| Formula | Method | Remark | Work of separation [J/m²] |
|---|---|---|---|
| CuZn (110)–rhenium trioxide-type ReO3 (110) interface | ML-r2SCAN+rVV10 | this method failed a lab check | 0.83 |
| Co(0001) on Mo2N(100) (anti-anatase structure) | ML-r2SCAN+rVV10 | this method failed a lab check | 3.73 |
| Zn (0001)–orthorhombic perovskite-type NaTaO3 (001) interface | ML-r2SCAN+rVV10 | this method failed a lab check | 0.53 |
| Rh (111)–fluorite-type SrF2 (110) interface | ML-r2SCAN+rVV10 | this method failed a lab check | 0.56 |
| Au(111) on LaScO3(010) (orthorhombic perovskite structure) | ML-r2SCAN+rVV10 | this method failed a lab check | 1.03 |
| Sb (0001)–δ-MoN-type MoN (10−11) interface | ML-r2SCAN+rVV10 | this method failed a lab check | 1.42 |
| CuPd(110) on YF3(001) (β-YF3 structure) | ML-r2SCAN+rVV10 | this method failed a lab check | 0.72 |
| Zr (0001)–delafossite-type PdCoO2 (01−11) interface | ML-r2SCAN+rVV10 | this method failed a lab check | 5.20 |
| Hf (0001)–O-ended delafossite-type PdCoO2 (0001) interface | ML-r2SCAN+rVV10 | this method failed a lab check | 5.89 |
| Zn (0001)–andalusite-type Al2SiO5 (101) interface | ML-r2SCAN+rVV10 | this method failed a lab check | 0.47 |
| V(110) on B-ended TaB2(0001) (aluminium diboride structure) | ML-r2SCAN+rVV10 | this method failed a lab check | 5.81 |
| RuAl (110)–valentinite-type Sb2O3 (100) interface | ML-r2SCAN+rVV10 | this method failed a lab check | 0.82 |
| Ga (010)–Co2Si-type Ni2Si (210) interface | ML-r2SCAN+rVV10 | this method failed a lab check | 2.62 |
| Ga(010) on Ti-ended PbTiO3(100) (tetragonal perovskite structure) | ML-r2SCAN+rVV10 | this method failed a lab check | 0.83 |
| Zn (0001)–Ti-ended 211 MAX-type Ti2AlN (0001) interface | ML-r2SCAN+rVV10 | this method failed a lab check | 3.54 |
| CuZn(110) on RuB2(210) (ruthenium diboride structure) | ML-r2SCAN+rVV10 | this method failed a lab check | 2.90 |
| Cu (001)–fluorite-type CaF2 (110) interface | ML-r2SCAN+rVV10 | this method failed a lab check | 0.53 |
| Au (001)–FeB-type ZrSi (210) interface | ML-r2SCAN+rVV10 | this method failed a lab check | 2.78 |
| CuPd (110)–ilmenite-type ZnTiO3 (0001) interface | ML-r2SCAN+rVV10 | this method failed a lab check | 1.28 |
| Mo (110)–ZrO2 (−111) (baddeleyite type) interface | ML-r2SCAN+rVV10 | this method failed a lab check | 1.85 |
| Sr (001)–V-ended aluminium diboride-type VB2 (0001) interface | ML-r2SCAN+rVV10 | this method failed a lab check | 1.87 |
| CuPd (110)–B-ended aluminium diboride-type ScB2 (11−21) interface | ML-r2SCAN+rVV10 | this method failed a lab check | 3.92 |
| RuAl(110) on Ta2Si(112) (CuAl2 structure) | ML-r2SCAN+rVV10 | this method failed a lab check | 4.34 |
| CoAl (110)–CrB-type VB (101) interface | ML-r2SCAN+rVV10 | this method failed a lab check | 4.10 |
| Be (0001)–Ga2O3 (11−20) (corundum type) interface | ML-r2SCAN+rVV10 | this method failed a lab check | 1.81 |
| Cu3Au (111)–TiO2 (001) (brookite type) interface | ML-r2SCAN+rVV10 | this method failed a lab check | 0.90 |
| Zn (0001)–zircon-type YVO4 (110) interface | ML-r2SCAN+rVV10 | this method failed a lab check | 0.45 |
| Ru (0001)–TaN-ended ε-Fe2N-type Ta2N (−12−11) interface | ML-r2SCAN+rVV10 | this method failed a lab check | 4.96 |
| Al (001)–Pb-ended tetragonal perovskite-type PbTiO3 (100) interface | ML-r2SCAN+rVV10 | this method failed a lab check | 0.72 |
| Ni (001)–wurtzite-type AlN (10−10) interface | ML-r2SCAN+rVV10 | this method failed a lab check | 2.84 |
| CuAu (101)–Hf-ended aluminium diboride-type HfB2 (0001) interface | ML-r2SCAN+rVV10 | this method failed a lab check | 4.18 |
| AgMg (110)–B-type pentoxide-type Ta2O5 (100) interface | ML-r2SCAN+rVV10 | this method failed a lab check | 1.03 |